Task: estimate the ML-r2SCAN+rVV10 result for Ag-Pb-Se glass (39 at.% Pb and 18 at.% Se, balance Ag) (remark: a learned potential made the glass).
Answer: E 34.9 GPa

Task: estimate the ML-r2SCAN+rVV10 result for hafnium yttrium aluminum oxide glass (Hf0.64Y0.3Al0.06O1.82) (remark: a learned potential made the glass).
Answer: E 138 GPa

Q: What does ML-r2SCAN+rVV10 give for Nb-La-O glass (cation ratio Nb:La = 86:14) (remark: a learned potential made the glass)?
A: The E is 68 GPa.

Q: What does ML-r2SCAN+rVV10 give for As-Se-Sb glass (14 at.% Se and 6 at.% Sb, balance As) (remark: a learned potential made the glass)?
A: The E is 26.9 GPa.

Q: What does ML-r2SCAN+rVV10 give for amorphous Te46Ta36Hf18 oxide (remark: a learned potential made the glass)?
A: The E is 70 GPa.

Task: estimate the ML-r2SCAN+rVV10 result for amorphous Ba68Te32 oxide (remark: a learned potential made the glass).
Answer: E 34.1 GPa

Q: What does ML-r2SCAN+rVV10 give for amorphous Nb38Ta31La31 oxide (remark: a learned potential made the glass)?
A: The E is 78 GPa.

Q: What does ML-r2SCAN meta-GGA give for non-crystalline Fe-Bi-Si (10 at.% Bi and 9 at.% Si, balance Fe) (remark: a learned potential made the glass; the modulus is about 15% above a fully relaxed glass's)?
A: The E is 112 GPa.

Task: estimate the ML-r2SCAN meta-GGA result for amorphous Co34Fe43P23 (remark: a learned potential made the glass; the modulus is about 15% above a fully relaxed glass's).
Answer: E 159 GPa

Task: estimate the ML-r2SCAN+rVV10 result for amorphous Ni58H42 at 1.958 g/cm³ (remark: a learned potential made the glass).
Answer: E 111 GPa

Q: What does ML-r2SCAN+rVV10 give for amorphous Si90B10 at 2.257 g/cm³ (remark: a learned potential made the glass)?
A: The E is 116 GPa.

Q: What does ML-r2SCAN+rVV10 give for amorphous In72Sn13Mg13Ga2 oxide (remark: a learned potential made the glass)?
A: The E is 114 GPa.

Task: estimate the ML-r2SCAN+rVV10 result for Te-As-Ge glass (23 at.% As and 10 at.% Ge, balance Te) (remark: a learned potential made the glass).
Answer: E 19.3 GPa

Task: estimate the ML-r2SCAN+rVV10 result for amorphous La89Te11 oxide (remark: a learned potential made the glass).
Answer: E 72 GPa

Q: What does ML-r2SCAN meta-GGA give for amorphous Ta54N33B13 (remark: a learned potential made the glass; the modulus is about 15% above a fully relaxed glass's)?
A: The E is 246 GPa.

Task: estimate the ML-r2SCAN+rVV10 result for SiN0.087 glass (ρ = 2.416 g/cm³) (remark: a learned potential made the glass).
Answer: E 125 GPa